A fitted model's guesses for real and hypothetical materials (not simulated directly).

| compound | symmetry | functional | limiting efficiency of a 0.5-micrometre-thick solar cell based on the direct absorption spectrum [%] |
|---|---|---|---|
| LaY3Er4Se4O24 | P2/m | ML-r2SCAN+rVV10 shifted to the HSE06 gap | 0.0 |